Neural-network predictions for real and hypothetical materials

Calculations on amorphous Se80Y20 oxide with ML-DFT (r2SCAN) (remark: a learned potential made the glass) yield a predicted gap with tail states of 3.25 eV.
With ML-r²SCAN+D3, we obtain for amorphous As45Sb16S17Se22 (remark: a learned potential made the glass) a predicted gap without tail states of 1.49 eV.
With ML-DFT (r2SCAN), we obtain for amorphous Ga70Y19Ta11 oxide (remark: a learned potential made the glass) a predicted gap with tail states of 3.60 eV.
Calculations on amorphous As<sub>28</sub>Si<sub>6</sub>S<sub>66</sub> with ML-hybrid DFT (HSE06) (remark: a learned potential made the glass) yield a predicted gap without tail states of 2.92 eV.
Calculations on amorphous Sb74La18Ti8 oxynitride with 40% N with ML-hybrid DFT (HSE06) (remark: a learned potential made the glass) yield a predicted gap with tail states of 2.72 eV.
With ML-r²SCAN+D3, we obtain for amorphous Ge<sub>18</sub>Te<sub>52</sub>Se<sub>30</sub> (remark: a learned potential made the glass) a predicted gap without tail states of 1.15 eV.
With ML-hybrid DFT (HSE06), we obtain for amorphous Se48Al47La5 oxynitride with 13% N (remark: a learned potential made the glass) a predicted gap with tail states of 4.01 eV.
Calculations on amorphous Si<sub>15</sub>Te<sub>5</sub>Se<sub>80</sub> with ML-hybrid DFT (HSE06) (remark: a learned potential made the glass) yield a predicted gap without tail states of 2.30 eV.
With ML-hybrid DFT (HSE06), we obtain for amorphous Ga<sub>32</sub>Sb<sub>21</sub>Te<sub>47</sub> (remark: a learned potential made the glass) a predicted gap without tail states of 1.53 eV.
Calculations on amorphous As29Ge19S45Se7 with ML-hybrid DFT (HSE06) (remark: a learned potential made the glass) yield a predicted gap without tail states of 2.46 eV.
Calculations on amorphous 63.9SiO<sub>2</sub>-22.4Sc<sub>2</sub>O<sub>3</sub>-13.6Al<sub>2</sub>O<sub>3</sub> (mol%) with ML-DFT (r2SCAN) (remark: a learned potential made the glass) yield a predicted gap with tail states of 4.28 eV.
Calculations on amorphous Si<sub>0.51</sub>Al<sub>0.37</sub>Y<sub>0.12</sub>O<sub>1.009</sub>N<sub>0.497</sub> with ML-DFT (r2SCAN) (remark: a learned potential made the glass) yield a predicted gap with tail states of 3.51 eV.